These calculated values have been blurred a little, so none is exact

formula	space group	system	functional	remark	result
α-quartz SiO2	-	complex of Mg at a Si site and Sn in place of one Si atom	approximate HSE06	the host may rearrange around Mg_Si–Sn_Si(0)	position of the 0/-1 level above the VBM 3.39 eV
polar orthorhombic HfO2	-	Al substituting for Hf next to a Ti atom occupying a Hf site	approximate HSE06	the host may rearrange around Al_Hf–Ti_Hf(+1)	transition level above valence band (+1/0) 0.56 eV
4H-SiC	P63mc	Be on Si's site next to vanadium (V, which isn't a vacancy) on Si's site	approximate HSE06	-	(−1/−2) defect level above the top of the valence band 2.18 eV
bulk hexagonal BN	-	complex of Si on the B site and a V_N vacancy	approximate HSE06	Si_B–v_N(0) has rearranged away from the named sites	E(0/-1) − E_VBM 4.01 eV
β-Ga2O3	-	Zn at a Ga site beside Be on the Ga site	approximate HSE06	the host may rearrange around Be_Ga–Zn_Ga(+2); the host may rearrange around Be_Ga–Zn_Ga(+1)	transition level for +2/+1 relative to the VBM -0.06 eV
diamond cubic Si	Fd-3m	Al on Si's site next to interstitial Ni	approximate HSE06	-	E(0/-1) − E_VBM 0.43 eV
Hf0.5Zr0.5O2 in hafnia's polar orthorhombic form, with Hf and Zr in alternate (001) planes	-	C_O-W_Hf pair	approximate HSE06	some electrons of C_O–W_Hf(-4) may be the host's own	energy of the -2/-4 transition above the valence band top 4.17 eV
bixbyite In2O3	Ia-3	C atom occupying an O site next to Zr on the In site	approximate HSE06	the host may rearrange around C_O–Zr_In(+5); C_O–Zr_In(+5) may not be converged; C_O–Zr_In(+2) has rearranged away from the named sites	(+5/+2) level measured from the valence band maximum 1.56 eV
rock-salt MgO	-	Sc on Mg's site next to Sc on Mg's site	approximate HSE06	-	transition level above valence band (+1/0) 5.8 eV
wurtzite GaN	-	one Cd atom in place of a host Ga atom adjacent to substitutional Ca on the Ga site	approximate HSE06	-	+1/0 thermodynamic level (from VBM) -0.33 eV
monoclinic ZrO2	P21/c	Mg substituting for Zr next to Si substituting for Zr	approximate HSE06	some electrons of Mg_Zr–Si_Zr(-3) may be the host's own	-2/-3 level relative to the VBM 5.05 eV
C	Fd-3m	beryllium at a carbon site next to germanium substituting for carbon	approximate HSE06	at or just beyond a band edge in HSE06	energy of the +1/0 transition above the valence band top 0.04 eV